# Machine-learning estimates for known or invented materials (not first-principles results)

| Compound | Space group | Functional | Electron band mass [m0] |
|---|---|---|---|
| HgCo2S4 | Fd-3m, No. 227 | ML-r²SCAN | 0.56 |